Calculated results with some random noise added

[approximate HSE06] β-Ga2O3, In_Ga substitutional defect and the Ga monovacancy side by side (remark: In_Ga–v_Ga can rearrange into a lower defect; the host may rearrange around v_Ga(-2); v_Ga can rearrange into a lower defect): binding energy for In_Ga(0) + v_Ga(-2) → In_Ga–v_Ga(-2) = 0.5 eV
[approximate HSE06] monoclinic HfO2, substitutional tin on the hafnium sublattice next to a fluorine interstitial (remark: Sn_Hf–F_i can rearrange into a lower defect): position of the -1/-3 level above the VBM = 4.15 eV
[approximate HSE06] 4H-SiC (space group P63mc), substitutional F on the C sublattice next to Si at a C site: binding energy for F_C(-1) + Si_C(0) → F_C–Si_C(-1) = 1.61 eV
[approximate HSE06] CuAu-I ordered InGaAs2, Sn_In-V_In pair, an ordered alloy (remark: Sn_In–v_In can rearrange into a lower defect; at or just beyond a band edge in HSE06): (+1/0) level measured from the valence band maximum = 0.07 eV
[approximate HSE06] zinc-blende GaP, Ga vacancy next to interstitial H (remark: v_Ga can rearrange into a lower defect): binding energy for all-neutral constituents = 3.34 eV
[approximate HSE06] monoclinic ZrO2, first-neighbour pair formed by Si on the Zr sublattice and Ti at a site normally held by Zr (remark: the host may rearrange around Si_Zr–Ti_Zr(+2)): charge transition level (+2/+1) below the conduction band minimum = 4.92 eV
[approximate HSE06] bixbyite In2O3 (space group Ia-3), tin in place of one indium atom next to a tungsten atom occupying an indium site: reaction energy gain for Sn_In(+1) + W_In(+3) + e⁻ → Sn_In–W_In(+3) = -0.63 eV
[approximate HSE06] HfZrO4 (space group Pc), Mg on Hf's site next to W on Hf's site, an ordered alloy: binding energy (positive if they attract) (Mg_Hf(-2) + W_Hf(+2) → Mg_Hf–W_Hf(0)) = 0.95 eV
[approximate HSE06] θ-Al2O3, F_O-F_O pair: binding energy (positive if they attract) (F_O(-1) + F_O(0) → F_O–F_O(-1)) = 1.71 eV
[approximate HSE06] wurtzite GaN (space group P63mc), nearest-neighbour configuration of a single Ga vacancy and S at a site normally held by N (remark: S_N–v_Ga can rearrange into a lower defect): E(0/-1) − E_VBM = 1.77 eV
[approximate HSE06] silicon, nearest-neighbour pair of Te occupying one Si site and a single Si vacancy: binding energy of the complex formed via Te_Si(+1) + v_Si(-1) → Te_Si–v_Si(0) = 2.42 eV
[approximate HSE06] C (space group Fd-3m), C interstitial as a nearest neighbour of Si occupying one C site: neutral binding energy = 1.32 eV